crystal & symmetry & system & theory & remark & result \\
\hline
Gd8Al7MoO24 & Cmmm, orthorhombic & - & ML-r²SCAN & - & estimated band gap 1.65 eV \\
Rb4Sb4S7O & P21/c, monoclinic & - & ML-r²SCAN & - & energy of formation -0.94 eV/atom \\
film of a-Y0.7Hf0.3O1.65 on GaAs & - & - & ML-r2SCAN with hybrid band edges & a learned potential made the glass; this method failed a lab check & electron barrier 1.93 eV \\
YTe & Fm-3m, cubic & interstitial Te (Te(i)) diffusion, path: the easiest & ML-r2SCAN on a learned potential's paths & - & migration barrier 0.17 eV \\
LaWO4Cl & Pnma, orthorhombic & (101) surface plane, from the bulk band edges & ML-HSE & - & ionization energy 8.59 eV \\
Ge–Sb–Se–S glass (6 at.% Ge, 42 at.% Sb, 6 at.% Se and 46 at.% S) & - & - & ML-r2SCAN+rVV10 & a learned potential made the glass & density 4.35 g/cm³ \\
CaMg3(SiO3)4 & R32, rhombohedral & V(O), at the defect's most favorable μ limit & ML-r2SCAN with HSE06 band edges & further charges may be stable & formation energy with Fermi level in mid gap 1.52 eV \\
Ba3CoRu2O9 & P63/mmc, hexagonal & - & ML-r²SCAN & - & bulk modulus 120 GPa \\
HfAlZrOx glass (Hf:Al:Zr = 77:17:6) & - & - & ML-r2SCAN+rVV10 & a learned potential made the glass & density 8.46 g/cm³ \\
PrOI(001) [P4/nmm]/ZrRu(100) [Pm-3m] interface & - & - & ML-r2SCAN+rVV10 & this method failed a lab check & work of separation 0.92 J/m² \\
SnAsSe & Pnna, orthorhombic & (001) surface plane, from the bulk band edges & ML-HSE & - & ionization energy 6.03 eV \\
I41/a SrZnF4(101) on Pca21 ZrO2(100) & - & - & ML-r2SCAN+rVV10 with HSE06 band edges & - & valence offset (film less substrate) -1.74 eV \\
Re3RhSi4 & R3, rhombohedral & - & ML-r²SCAN & - & bulk modulus 238 GPa \\
film of a-Mg0.5Ti0.5O1.29N0.14 on GaP & - & - & ML-r2SCAN with hybrid band edges & a learned potential made the glass; this method failed a lab check & electron barrier 0.50 eV \\
Ge–Se–S glass (31 at.% Ge, 32 at.% Se and 37 at.% S) & - & - & ML-r2SCAN+rVV10 & a learned potential made the glass & density 3.32 g/cm³ \\
Fe & Im-3m, cubic & isolated Zn impurity & ML-r²SCAN & - & heat of solution from its element 0.32 eV \\